Neural-network predictions for possibly hypothetical materials (not calculations)

Calculations on CsLiInPo2At (C2) with ML-r2SCAN+rVV10 shifted to the HSE06 gap yield a refractive index nc at 589 nm of 2.86.
Calculations on Rb2CdSiTeS3 (Cm) with ML-HSE06 yield a refr. index of 2.06.
With ML-r²SCAN, we obtain for Ba2Sr(BO3)2 (R3m) a linear pressure coefficient of Eg of 81 meV/GPa.
Calculations on CeS2B6 (Cmmm) with ML-r²SCAN yield an Im ε_inter at ħω = 0.75 eV of 16.4.
With ML-r²SCAN, we obtain for SnGaCr4S8 (F-43m) a vibrational free energy F_vib at T = 200 K of 26.7 meV atom⁻¹.
With ML-r²SCAN, we obtain for Sc2Mg2Cu (C2/c) a ρ0 × λ of 20.1 ×10⁻¹⁶ Ω m².
With ML-r²SCAN, we obtain for Sc16ZnMo3Pt (P6/mmm) a minimum plasma frequency of 1.28 eV.
With ML-r²SCAN, we obtain for Y2P5H3Se13O3 (P21) a vibrational free energy F_vib at T = 200 K of 46.8 meV atom⁻¹.
Calculations on DyCuAsF (P-3m1) with ML-r²SCAN yield a reflectance at a wavelength of 650 nm of 39.8 %.
With ML-r²SCAN, we obtain for Tl3Mg2ZnF9 (P-3m1) an electron mass m* in the basal (ab) plane of 0.55 m0.
With ML-r²SCAN, we obtain for La3Sc5Mn2Ga14Pd12 (I4/m) a wavelength of the reflectance dip of 475 nm.
Calculations on Ba2CdF6 (I4/mmm) with ML-r2SCAN+U yield a sound velocity vT (shear mode) of 2.17 km/s.